Estimated by a model fitted to DFT

formula; method; remark; ideal work of separation [J/m2]
Fm-3m copper (100)/Fd-3m ScNi2 (110); ML-r2SCAN+rVV10; -; 3.8
Pm-3m YbHg(100) on Pm-3m TiRu(111); ML-r2SCAN+rVV10; -; 3
Ir(001) on W5Si3(101) (W5Si3 structure); ML-r2SCAN+rVV10; this method has passed no lab check, and failed one on pairs that react; 5.6
I4/mcm pentavanadium trisilicide (110)/I41/amd gadolinium vanadate (100); ML-r2SCAN+rVV10; this method failed a lab check: work of separation; 2.2
P-6m2 molybdenum monocarbide (10-10)/I4/mmm tin(IV) fluoride (001); ML-r2SCAN+rVV10; this method failed a lab check: work of separation; 0.4
Fm-3m scandium antimonide (100)/P-3m1 praseodymium oxyselenide (0001); ML-r2SCAN+rVV10; this method failed a lab check: work of separation; 0.9
Pm-3m YPt3 (100)/Immm Sr2PdO3 (001); ML-r2SCAN+rVV10; this method failed a lab check: work of separation; 1.7
film of yttrium (0001) on gallium nitride (10−10); ML-r2SCAN+rVV10; this method failed its lab check; 2.9
Fd-3m Ti2C(100) on I4/mcm SrS2(112); ML-r2SCAN+rVV10; this method failed a lab check: work of separation; 2.7
I4/mcm pentatantalum trisilicide (110)/P3121 aluminum arsenate (10-12); ML-r2SCAN+rVV10; this method failed a lab check: work of separation; 4
film of vanadium (110) on TiAl-terminated Ti3AlN (001); ML-r2SCAN+rVV10; this method has passed no lab check, and failed one on pairs that react; 3.7
P42/mnm iridium oxide (101)/P-4m2 Ga2AsP (001) [zincblende (100)]; ML-r2SCAN+rVV10; this method failed a lab check: work of separation; 1.6
Fm-3m silver (100)/P-6m2 niobium nitride (10-11); ML-r2SCAN+rVV10; -; 2.5
Pm-3m YZn (111)/R-3 nickel titanate (0001); ML-r2SCAN+rVV10; this method failed a lab check: work of separation; 3.3
P6222 niobium disilicide (0001)/Pm-3m LaMg (111); ML-r2SCAN+rVV10; -; 2.4
Fm-3m rhodium (110)/Pnma distrontium silicide (001); ML-r2SCAN+rVV10; this method failed a lab check: work of separation; 2.8
Pm-3m FeCo (110)/Pmn21 tantalum iridium telluride (001); ML-r2SCAN+rVV10; -; 1.4
Pm-3n niobium-germanium (100)/R-3m sodium yttrium sulfide (10-14); ML-r2SCAN+rVV10; this method failed a lab check: work of separation; 1.2
Pnma platinum monogermanide (101)/P63/mmc beryllium (10-11); ML-r2SCAN+rVV10; -; 3
Pm-3m MgPd(100) on P21/c LaVO4(010); ML-r2SCAN+rVV10; this method failed a lab check: work of separation; 1.1
Fm-3m Co2FeAl(100) on Im-3m Nb(111); ML-r2SCAN+rVV10; -; 4.6
P4/mmm CoPt (001)/R-3m RbSmO2 (10-11); ML-r2SCAN+rVV10; this method failed a lab check: work of separation; 0.9
I4/mcm CoSn2(110) on Cmcm ZrGe2(021); ML-r2SCAN+rVV10; -; 1.6
P63/mcm pentatitanium trisilicide (0001)/P63/mmc lithium arsenide (0001); ML-r2SCAN+rVV10; this method failed a lab check: work of separation; 1.9